Be2CoF8Tl (space group R-3, #148); ML-r2SCAN+U; distance to the next valence band of its spin: 0.03 eV
Li2NpS6Sr3 (space group C2/m, #12); ML-r2SCAN; distance to the next valence band of its spin: 0.03 eV
Ca2CrFe2HoO24Si8 (space group C2/c, #15); ML-r2SCAN+U; distance to the next valence band of its spin: 0.00 eV
CsUF6 (space group R-3); ML-r2SCAN+U; distance to the next valence band of its spin: 2.04 eV
Ce3Ge6N11 (space group P2_1/c, #14); ML-r2SCAN; distance to the next valence band of its spin: 0.00 eV
Br8Fe2Tl3 (space group P1, #1); ML-r2SCAN+U+rVV10; distance to the next valence band of its spin: 0.24 eV
EuSe4Y2 (space group Pnma, #62); ML-r2SCAN+rVV10; distance to the next valence band of its spin: 0.00 eV
Co3MnO8 (space group Cm, #8); ML-r2SCAN+U; distance to the next valence band of its spin: 0.11 eV
K2Np(PN4)2 (space group P-3); ML-r2SCAN; distance to the next valence band of its spin: 0.06 eV
Ba2Ir2NiO6 (space group C2/m, #12); ML-r2SCAN+U; distance to the next valence band of its spin: 0.07 eV
GdLiSe3Zn (space group Cmcm, #63); ML-r2SCAN+rVV10; distance to the next valence band of its spin: 0.03 eV
Co2ZrC4O12 (space group P4/nbm); ML-r2SCAN+U; distance to the next valence band of its spin: 0.01 eV
Cs6Ac3Np3Cd2Te14 (space group Fdd2); ML-r2SCAN+rVV10; distance to the next valence band of its spin: 0.01 eV
Mg3N8PuRe2 (space group P-3m1, #164); ML-r2SCAN; distance to the next valence band of its spin: 0.09 eV
C32H28Co3Cl6O10 (space group P-1, #2); ML-r2SCAN+rVV10; distance to the next valence band of its spin: 0.11 eV
F6LiRu (space group F-43m, #216); ML-r2SCAN; distance to the next valence band of its spin: 0.02 eV